Estimates for ideal, clean interfaces

P6/mmm FeSn(20-21) on P-62m SrAs(10-10) | ML-predicted r²SCAN+rVV10 (remark: this method failed a lab check: work of separation) | work of interfacial separation 1.4 J m-2
tetragonal CaHI (001) grown on cubic NaBr (100) | ML-predicted r²SCAN+rVV10 | work of interfacial separation 0.3 J m-2
rhombohedral Bi$_{2}$Se$_{3}$ (0001) grown on orthorhombic Ag$_{2}$BaSnS$_{4}$ (010) | ML-predicted r²SCAN+rVV10 | work of interfacial separation 0.2 J m-2
K (110)–W$_{2}$B (101) (CuAl2 structure) interface | ML-predicted r²SCAN+rVV10 (remark: this method has passed no lab check, and failed one on pairs that react) | work of separation (WoS) 1.2 J m-2